Within ML-r2SCAN+rVV10, the neutral V_Se defect in WSe2 (P63/mmc) is found to have a net moment change per monovacancy (ΔM_vac) of 0.003 μ_B.